Values estimated by a neural network.

* Tb$_2$Pd$_2$Pb intermetallic (space group P4/mbm): ML-r²SCAN plasma energy 4.28 eV
* TiPd$_2$Sn$_2$ intermetallic (space group P6$_3$): ML-r²SCAN plasma energy 2.27 eV
* La$_2$Ga$_2$Sn intermetallic (space group Cmcm): ML-r²SCAN plasma energy 2.46 eV
* LaMg$_2$Ag$_2$ intermetallic (space group I4/mmm): ML-r²SCAN plasma energy 5.18 eV